Properties predicted by machine learning for known or invented materials:

Calculations on calcium aluminum lanthanum oxide (Ca$_{2}$AlLaO$_{5}$) (Cmc2$_{1}$) with ML-r2SCAN yield a polaronic binding energy of a hole of 340 meV.
Calculations on Be2Ge2As3P (P321) with ML-r2SCAN yield a polaronic binding energy of a hole of 3.5 meV.
With ML-r2SCAN+rVV10 and r2SCAN, we obtain for ordered GeSe$_{0.75}$Te$_{0.25}$ (Pm) a polaronic binding energy of a hole of 7.3 meV.
With ML-r2SCAN+rVV10 and r2SCAN, we obtain for Mg$_{4}$Te$_{3}$O (P$\bar{4}$m2) a polaronic binding energy of a hole of 58 meV.
Calculations on thorium selenide (Th$_{2}$Se$_{5}$) (Pbcn) with ML-r2SCAN yield a polaronic binding energy of a hole of 15.6 meV.
Calculations on lanthanum vanadium oxide (La$_{3}$VO$_{7}$) (Pnma) with ML-r2SCAN yield a polaronic binding energy of a hole of 321 meV.
Calculations on strontium gallium tantalum oxide (SrGaTaO$_{5}$) (C2/c) with ML-r2SCAN yield a polaronic binding energy of a hole of 371 meV.
Calculations on NdSeCl (P4/nmm) with ML-r2SCAN yield a polaronic binding energy of a hole of 46 meV.
With ML-r2SCAN+rVV10 and r2SCAN, we obtain for gold indium selenide (AuInSe$_{2}$) (P4$_{2}$/m) a polaronic binding energy of a hole of 20.2 meV.
Calculations on Al5SiO2N5 (P63mc) with ML-r2SCAN yield a polaronic binding energy of a hole of 269 meV.
Calculations on RhPoCl (C2/m) with ML-r2SCAN+rVV10 and r2SCAN yield a polaronic binding energy of a hole of 15.2 meV.
Calculations on ordered SnTe$_{0.25}$Se$_{0.75}$ (Pmn2$_{1}$) with ML-r2SCAN+rVV10 and r2SCAN yield a polaronic binding energy of a hole of 6.3 meV.
With ML-r2SCAN, we obtain for SrLa$_{2}$Sb$_{2}$O$_{7}$ (R32) a polaronic binding energy of a hole of 183 meV.
With ML-r2SCAN, we obtain for Be$_{2}$Sb$_{2}$O$_{7}$ (Fd$\bar{3}$m) a polaronic binding energy of a hole of 333 meV.
Calculations on Tb$_{3}$LiSiS$_{7}$ (P6$_{3}$) with ML-r2SCAN yield a polaronic binding energy of a hole of 75 meV.
Calculations on lanthanum indium sulfide (La$_{2}$In$_{4}$S$_{9}$) (P$\bar{3}$c1) with ML-r2SCAN yield a polaronic binding energy of a hole of 68 meV.
With ML-r2SCAN+rVV10 and r2SCAN, we obtain for RhSeF (C2/m) a polaronic binding energy of a hole of 45 meV.
Calculations on Mg2SnO4 (C2/c) with ML-r2SCAN yield a polaronic binding energy of a hole of 358 meV.
Calculations on lithium cadmium indium selenide (LiCd$_{2}$InSe$_{4}$) (I$\bar{4}$2m) with ML-r2SCAN+rVV10 and r2SCAN yield a polaronic binding energy of a hole of 30 meV.
With ML-r2SCAN+rVV10 and r2SCAN, we obtain for Ru$_{2}$Te$_{2}$SeS (P2$_{1}$) a polaronic binding energy of a hole of 8.9 meV.
With ML-r2SCAN+rVV10 and r2SCAN, we obtain for the La-Mg-Bi compound LaMg$_{3}$Bi$_{3}$ (R$\bar{3}$) a polaronic binding energy of a hole of 10.0 meV.
Calculations on Pr(OH)$_{2}$Br (Pnma) with ML-r2SCAN yield a polaronic binding energy of a hole of 185 meV.
With ML-r2SCAN, we obtain for Cs3K9AsP3 (R-3m) a polaronic binding energy of a hole of 84 meV.
With ML-r2SCAN, we obtain for RaY2O4 (Cmcm) a polaronic binding energy of a hole of 308 meV.
Calculations on barium cadmium sulfide (BaCd$_{3}$S$_{4}$) (P1) with ML-r2SCAN yield a polaronic binding energy of a hole of 68 meV.
Calculations on Ga$_{2}$TeS$_{4}$ (I4/m) with ML-r2SCAN+rVV10 and r2SCAN yield a polaronic binding energy of a hole of 49 meV.
Calculations on Tl3PO4 (P63) with ML-r2SCAN yield a polaronic binding energy of a hole of 141 meV.
Calculations on Gd$_{2}$SiO$_{4}$(CN$_{2}$) (P$\bar{1}$) with ML-r2SCAN yield a polaronic binding energy of a hole of 276 meV.
With ML-r2SCAN, we obtain for AcAg3S3 (R-3) a polaronic binding energy of a hole of 51 meV.
Calculations on Na$_{2}$ZnGe$_{2}$S$_{6}$ (Cc) with ML-r2SCAN yield a polaronic binding energy of a hole of 86 meV.
With ML-r2SCAN, we obtain for NaSrP$_{3}$O$_{9}$ (P$\bar{1}$) a polaronic binding energy of a hole of 473 meV.
Calculations on strontium tantalum nitride (SrTa$_{2}$N$_{4}$) (Cc) with ML-r2SCAN yield a polaronic binding energy of a hole of 197 meV.